InP0.8125As0.1875/Al0.125In0.875As interface, pseudomorphic on InP(001)
functional: ML-HSE06 + spin-orbit coupling
remark: this method failed a lab check
electron barrier from the first layer into the second: -0.21 eV